Mg2Ni(VO4)2 (P21/c) by ML-r2SCAN+U and HSE06 => frequency of the highest polar LO mode 982 cm^-1
orthorhombic SnZnCu₂Te₂S₂ (Pmn2₁) by ML-r²SCAN => frequency of the highest polar LO mode 317 cm^-1
hexagonal Ga₃InS₄ (P6₃mc) by ML-r2SCAN+rVV10 and r2SCAN => frequency of the highest polar LO mode 364 cm^-1
monoclinic W₃PdMg₂Se₃S₉ (P2₁/c) by ML-r2SCAN and r2SCAN+rVV10 => frequency of the highest polar LO mode 457 cm^-1
MgHgTe2 (P3m1) by ML-r2SCAN+rVV10 and r2SCAN => frequency of the highest polar LO mode 270 cm^-1
trigonal Ag₂CaBaP₂ (P-3m1) by ML-r²SCAN => frequency of the highest polar LO mode 275 cm^-1
NaSr2LaI3Cl5 (P1) by ML-r2SCAN and r2SCAN+rVV10 => frequency of the highest polar LO mode 255 cm^-1
monoclinic Cr₃VK₁₀S₁₂ (C2/c) by ML-r2SCAN and r2SCAN+rVV10 => frequency of the highest polar LO mode 452 cm^-1
rhombohedral Mn₈Sr₅Ba₄GeO₂₇ (R-3m) by ML-r²SCAN => frequency of the highest polar LO mode 795 cm^-1
monoclinic MgAg₄Si₂S₇ (Cc) by ML-r²SCAN => frequency of the highest polar LO mode 582 cm^-1
TaCu2N3 (Cmc21) by ML-r²SCAN => frequency of the highest polar LO mode 893 cm^-1
AcYO3 (Ibca) by ML-r²SCAN => frequency of the highest polar LO mode 583 cm^-1
monoclinic La₅O₁₀Se₂Cl₃ (C2/m) by ML-r²SCAN => frequency of the highest polar LO mode 879 cm^-1
tetragonal GdTl₉Te₆ (I4/m) by ML-r2SCAN+rVV10 and PBEsol => frequency of the highest polar LO mode 127 cm^-1
monoclinic VOF (C2/m) by ML-r2SCAN+U and HSE06 => frequency of the highest polar LO mode 773 cm^-1
monoclinic CoBa₂O₃ (C2/c) by ML-r2SCAN+U and HSE06 => frequency of the highest polar LO mode 657 cm^-1
tetragonal SnAlCuGeAs₄ (I-4) by ML-r²SCAN => frequency of the highest polar LO mode 357 cm^-1
MgSb2O4 (C2/m) by ML-r2SCAN and r2SCAN+rVV10 => frequency of the highest polar LO mode 729 cm^-1
monoclinic AuBi₃O₆ (P2/m) by ML-r2SCAN and r2SCAN+rVV10 => frequency of the highest polar LO mode 648 cm^-1
monoclinic C₆H₉NO₆ (Cc) by ML-r2SCAN and r2SCAN+rVV10 => frequency of the highest polar LO mode 3446 cm^-1
tetragonal Tm₂Sm₃K₅Se₁₀ (I-42m) by ML-r2SCAN and r2SCAN+rVV10 => frequency of the highest polar LO mode 221 cm^-1
SrGeRbTeS2 (Cmcm) by ML-r2SCAN and r2SCAN+rVV10 => frequency of the highest polar LO mode 381 cm^-1
monoclinic Ga₃InSc₂S₉ (Cc) by ML-r2SCAN+rVV10 and r2SCAN => frequency of the highest polar LO mode 432 cm^-1
hexagonal Ca₃BO₃As (P6₃/mmc) by ML-r²SCAN => frequency of the highest polar LO mode 1351 cm^-1